Approximate values from a learned model for possibly hypothetical materials (not first-principles results)

[ML-r²SCAN] GeAs2 (Pa-3), (110) surface: work function = 4.7 eV
[ML-r²SCAN] Zr10TaMn8Al3Pd2 (P3m1), (20-21) surface: work function = 3.7 eV
[ML-r²SCAN] Ni8SnAs2 (P-1), (100)-oriented surface: work function = 4.7 eV
[ML-r²SCAN+rVV10] ReRu3 (P6_3/mmc), (20-21)-oriented surface: work function = 4.9 eV
[ML-r²SCAN] PtAg2 (C2/m), (40-3)-oriented surface: work function = 4.8 eV
[ML-r²SCAN] Sr4SnSb (P4/mcc), (100)-oriented surface: work function = 2.5 eV
[ML-r²SCAN] V6PdBi (Pm-3), (111)-oriented surface: work function = 3.9 eV
[ML-r²SCAN] ErCu4Ag (F-43m), (331) surface: work function = 4.0 eV
[ML-r²SCAN] YCr2SiO (Cmcm), (112)-oriented surface: work function = 3.8 eV
[ML-PBEsol] Ti3InB4 (P-6m2), (10-10)-oriented surface: work function = 4.1 eV
[ML-r²SCAN] Y4TaB5 (C2/m), (201) surface: work function = 3.1 eV
[ML-r²SCAN] Tb2Sc3TiFe4Si9 (P21/m), (10-2) surface: work function = 3.9 eV